Surrogate-model predictions

SnO2 (110) with a Li (110) overlayer; ML-r²SCAN+rVV10 (remark: this method failed a lab check: a work of adhesion's change between two substrates); ideal work of separation: 2.66 J/m^2
Ir2Si (100) grown on Rh (110); ML-r²SCAN+rVV10; ideal work of separation: 5.09 J/m^2
SrTl (100) grown on hexagonal MoS2 (0001); ML-r²SCAN+rVV10 (remark: this method failed a lab check: work of separation); ideal work of separation: 1.45 J/m^2
Cu (111) grown on VTc (111); ML-r²SCAN+rVV10; ideal work of separation: 3.76 J/m^2
I4/mmm Hf3Te2(001) on I4/mcm Hf2Ge(101); ML-r²SCAN+rVV10; ideal work of separation: 0.99 J/m^2
Nb2GaC (0001) grown on KMgF3 (100); ML-r²SCAN+rVV10 (remark: this method failed a lab check: work of separation); ideal work of separation: 0.88 J/m^2
Ni3P (110) grown on IrO2 (100); ML-r²SCAN+rVV10; ideal work of separation: 2.26 J/m^2
Zr5Te4 (110) grown on ScAuSn (110); ML-r²SCAN+rVV10 (remark: this method failed a lab check: work of separation); ideal work of separation: 1.31 J/m^2